Surrogate-model predictions

Q: What does surrogate r²SCAN give for Y migration by the vacancy mechanism in SiC (F-43m) (3C, on Si's site, paired with a vacancy of Si, charge -2)?
A: The migration barrier is 4.03 eV.

Q: What does ML-predicted HSE give for the C–N complex (C_i–N_O) in α-SnO?
A: The pair binding energy (> 0 is attractive) for N_O′ + C_i^•• ⇌ (N_O–C_i)^• is 1.45 eV.

Task: estimate the ML-estimated HSE result for the Sn–B complex (SnHf–BHf) in baddeleyite-type HfO2.
Answer: pair binding energy (> 0 is attractive) for B_Hf^•• + Sn_Hf^× ⇌ (B_Hf–Sn_Hf)^•• 0.4 eV

Q: What does ML-predicted HSE give for Pd on Si's site next to Pd on Si's site in diamond cubic Si (Fd-3m)?
A: The pair binding energy (> 0 is attractive) for neutral defects is 1.27 eV.

Q: What does ML-predicted HSE give for Cu on Zr's site next to a vacancy of Zr in HfZrO4 (Pc) (an ordered alloy) (remark: shallow levels aren't counted)?
A: The (-5/-6) charge transition level below the CBM is 3.03 eV.

Q: What does surrogate HSE give for C on N's site next to Sc on Si's site in beta-Si3N4 (P63/m)?
A: The pair binding energy (> 0 is attractive) for C_N^• + Sc_Si′ ⇌ (C_N–Sc_Si)^× is 0.6 eV.

Task: estimate the estimated HSE result for the vanadium interstitial adjacent to Y replacing Zn in cubic ZnTe.
Answer: pair binding energy (> 0 is attractive) for Fermi level at the valence band maximum -0.43 eV

Q: What does ML-estimated HSE give for the Sn–Se complex (SnAl–SeO) in sapphire (Al2O3)?
A: The pair binding energy (> 0 is attractive) for Se_O^× + Sn_Al′ ⇌ (Se_O–Sn_Al)′ is 0.58 eV.

Q: What does estimated HSE give for diffusion of interstitial Co in hexagonal BN (P63/mmc, #194) (q=0)?
A: The migration barrier is 0.15 eV.

Q: What does ML-predicted HSE give for P on O's site next to interstitial Co in wurtzite ZnO (P63mc)?
A: The pair binding energy (> 0 is attractive) for Fermi level at the conduction band minimum is 0.85 eV.

Task: estimate the ML-HSE result for the N–C complex (N_i–C_Ge) in diamond-cubic Ge (remark: shallow levels aren't counted).
Answer: (+1/0) charge transition level above the VBM 0.23 eV

Q: What does ML-estimated HSE give for Pt migration by the interstitial mechanism in ZrSiO4 (I41/amd) (zircon-type, charge 0)?
A: The migration barrier is 0.6 eV.

Q: What does ML-r²SCAN give for diffusion of interstitial Co in ordered zinc-blende Si0.5Ge0.5 (F-43m, #216) (q=0)?
A: The migration barrier is 0.4 eV.

Q: What does ML-estimated HSE give for the N–Cd complex (N_i–Cd_Ga) in wurtzite GaN (remark: shallow levels aren't counted)?
A: The acceptor ionization energy (0/-1) is 2.66 eV.

Q: What does surrogate r²SCAN give for migration of the S_F–V_F pair in fluorite-type CaF2 (Fm-3m, #225) (q=0)?
A: The migration barrier is 1.76 eV.

Task: estimate the estimated HSE result for an interstitial fluorine atom neighboring a zinc atom occupying a boron lattice site in c-boron arsenide (remark: shallow levels aren't counted).
Answer: (0/-2) charge transition level above the VBM 0.96 eV

Task: estimate the estimated HSE result for the C–Ta complex (C_i–Ta_Al) in zinc-blende AlAs.
Answer: pair binding energy (> 0 is attractive) for Ta_Al^× + C_i^× ⇌ (Ta_Al–C_i)^× 1.7 eV

Task: estimate the ML-estimated HSE result for the Sn–Na complex (SnSi–NaSi) in zircon-type HfSiO4 (remark: shallow levels aren't counted).
Answer: (+2/+1) charge transition level above the VBM 0.34 eV

Task: estimate the ML-estimated HSE result for the Cr–B complex (Cr_i–B_Al) in wurtzite AlN.
Answer: pair binding energy (> 0 is attractive) for B_Al^× + Cr_i^• ⇌ (B_Al–Cr_i)^• 0.99 eV

Q: What does ML-estimated HSE give for the C–Be complex (C_i–Be_Ga) in zinc-blende GaP (F-43m, #216)?
A: The pair binding energy (> 0 is attractive) for neutral defects is 1.93 eV.

Task: estimate the ML-predicted HSE result for migration of the Cl_O–V_O pair in rutile TiO2 (P42/mnm, #136) (q=+1).
Answer: migration barrier 2.58 eV

Q: What does ML-predicted HSE give for the Ni–Al complex (NiY–AlY) in bixbyite Y2O3?
A: The pair binding energy (> 0 is attractive) for Fermi level in the middle of the gap is 0.37 eV.

Q: What does surrogate HSE give for the Ni–Ga complex (Ni_i–Ga_Zr) in monoclinic ZrO2 (P21/c, #14)?
A: The pair binding energy (> 0 is attractive) for Ga_Zr′ + Ni_i^•• ⇌ (Ga_Zr–Ni_i)^• is 1.18 eV.

Q: What does ML-HSE give for the O–Cu complex (O_i–Cu_i) in α-quartz SiO2 (P3221, #154) (remark: shallow levels aren't counted)?
A: The (+1/0) charge transition level above the VBM is 2.85 eV.

Q: What does ML-HSE give for an In vacancy neighboring a B-for-Zn substitution in InGaZnO4 (indium gallium zinc oxide) (P2/m, no. 10) (compositionally ordered alloy)?
A: The pair binding energy (> 0 is attractive) for B_Zn^• + V_In′′′ ⇌ (B_Zn–V_In)′′ is 1.29 eV.

Q: What does ML-r²SCAN give for diffusion of interstitial Zr in wurtzite BeO (P63mc, #186) (q=+2)?
A: The migration barrier is 2.11 eV.

Task: estimate the ML-predicted HSE result for the vacancy–B complex (VW–BW) in 2H-WS2 (remark: shallow levels aren't counted).
Answer: (-1/-2) charge transition level above the VBM 0.72 eV

Q: What does ML-estimated HSE give for the Mn–As complex (MnGa–AsGa) in zinc-blende GaAs (F-43m, #216)?
A: The pair binding energy (> 0 is attractive) for Fermi level at the valence band maximum is 0.24 eV.

Task: estimate the ML-estimated HSE result for Na on Cu's site next to Nb on Cu's site in Cu2O (Pn-3m).
Answer: pair binding energy (> 0 is attractive) for neutral defects 0.16 eV

Q: What does estimated HSE give for the Sn–Al complex (SnW–AlW) in 2H-WSe2 (remark: shallow levels aren't counted)?
A: The acceptor ionization energy (0/-1) is 0.28 eV.

Q: What does estimated r²SCAN give for migration of the Cu_Ga–V_Ga pair in β-Ga2O3 (C2/m, #12) (q=-5)?
A: The migration barrier is 1.83 eV.

Q: What does estimated HSE give for the Zr–P complex (ZrLa–PLa) in hexagonal La2O3?
A: The pair binding energy (> 0 is attractive) for P_La′′ + Zr_La^• ⇌ (P_La–Zr_La)′ is 0.7 eV.